1. SnCO3 (R-3m): ML-r2SCAN+rVV10 average electron effective mass 0.89 m₀
2. UGe (R-3): ML-GGA-PBEsol predicted VBM–CBM gap 0.00 eV